Machine-learning estimates, not calculations

Task: estimate the surrogate hybrid DFT (HSE06) result for the Be_i–Li_Hf center in monoclinic hafnium dioxide (remark: shallow levels aren't counted).
Answer: double donor level (2+/+) above Ev 0.43 eV